Within ML-r2SCAN+rVV10, rhombohedral Bi(011̄2)/rhombohedral Sb₂TeSe₂(0001) (remark: this method failed a lab check) is found to have a work of separation of 0.34 J/m^2.
Within ML-r2SCAN+rVV10, tetragonal TiAl₃(112)/hexagonal YB₂(101̄1) (remark: this method failed a lab check) is found to have a work of separation of 2.58 J/m^2.
Within ML-r2SCAN+rVV10, tetragonal Ca₃BN₃(110)/hexagonal Na₃P(0001), lattice match 2 (remark: this method failed a lab check) is found to have a work of separation of 0.69 J/m^2.
Within ML-r2SCAN+rVV10, cubic SrF₂(110)/orthorhombic V₂MoO₈(010) (remark: this method failed a lab check) is found to have a work of separation of 0.74 J/m^2.
tetragonal Li₂CN₂(101)/rhombohedral KNdS₂(0001) was studied in ML-r2SCAN+rVV10 (remark: this method failed a lab check), where its work of separation equals 0.33 J/m^2.
Cu3Au-type HfIr₃(100)/cubic SrO(100) was studied in ML-r2SCAN+rVV10 (remark: this method failed a lab check), where its work of separation equals 1.42 J/m^2.
cubic perovskite KMgH₃(110)/cubic AlP(110) was studied in ML-r2SCAN+rVV10 (remark: this method failed a lab check), where its work of separation equals 1.50 J/m^2.
Within ML-r2SCAN+rVV10, face-centered cubic Rh(111)/α-Al(111) (remark: this method failed a lab check) is found to have a work of separation of 5.17 J/m^2.
Within ML-r2SCAN+rVV10, rhombohedral Sb₂Te₃(0001)/tetragonal La₂O₂Te(102) (remark: this method failed a lab check) is found to have a work of separation of 0.39 J/m^2.
hexagonal Sc₂O₂S(0001)/cubic Mg₃NF₃(100) was studied in ML-r2SCAN+rVV10 (remark: this method failed a lab check), where its work of separation equals 1.04 J/m^2.
tetragonal SrGa₄(112)/cubic InP(110) was studied in ML-r2SCAN+rVV10 (remark: this method failed a lab check), where its work of separation equals 1.11 J/m^2.
Within ML-r2SCAN+rVV10, cubic AlAs(110)/face-centered cubic Au(111) (remark: this method failed a lab check) is found to have a work of separation of 1.42 J/m^2.
Pm-3m FeCo(110) on Pm-3m CsPbBr3(100) was studied in ML-r2SCAN+rVV10 (remark: this method failed a lab check), where its work of separation equals 1.05 J/m^2.
cubic MgS(100)/α-Ti₂Se(100) was studied in ML-r2SCAN+rVV10 (remark: this method failed a lab check), where its work of separation equals 1.28 J/m^2.
NaCl-type ThSe(100)/face-centered cubic Pt(100) was studied in ML-r2SCAN+rVV10 (remark: this method failed a lab check), where its work of separation equals 3.97 J/m^2.
Within ML-r2SCAN+rVV10, orthorhombic Sr₂Ta₂O₇(010)/cubic LaMg(110) (remark: this method failed a lab check) is found to have a work of separation of 1.62 J/m^2.
Fm-3m CaS(100) on P4/nmm LaOF(100) was studied in ML-r2SCAN+rVV10 (remark: this method failed a lab check), where its work of separation equals 0.99 J/m^2.
cubic PtAl(100)/rhombohedral LaCuO₂(112̄0) was studied in ML-r2SCAN+rVV10 (remark: this method failed a lab check), where its work of separation equals 1.54 J/m^2.
trigonal Sb₂Te(0001)/hexagonal MoSe₂(0001) was studied in ML-r2SCAN+rVV10 (remark: this method failed a lab check), where its work of separation equals 0.30 J/m^2.
cubic ScAuSn(100)/HfO₂(010) (Pbca) was studied in ML-r2SCAN+rVV10 (remark: this method failed a lab check), where its work of separation equals 1.49 J/m^2.
Within ML-r2SCAN+rVV10, rhombohedral MgTiO₃(011̄2)/hexagonal WS₂(0001) (remark: this method failed a lab check) is found to have a work of separation of 0.41 J/m^2.
Within ML-r2SCAN+rVV10, P63/mmc Ti2AlN(0001) on P-6m2 WN(0001) (remark: this method failed a lab check) is found to have a work of separation of 6.96 J/m^2.
Within ML-r2SCAN+rVV10, hexagonal Nd₂O₃(0001)/C15 PrPt₂(100) (remark: this method failed a lab check) is found to have a work of separation of 1.58 J/m^2.
orthorhombic Rb₂PtS₂(011)/trigonal Pr₂O₂S(011̄1) was studied in ML-r2SCAN+rVV10 (remark: this method failed a lab check), where its work of separation equals 0.42 J/m^2.